According to ML-r²SCAN+rVV10 with HSE06 band edges, BaSnO3(110) with a BiCuS2(001) overlayer has a hole barrier from BiCuS2 into BaSnO3 of 2.09 eV.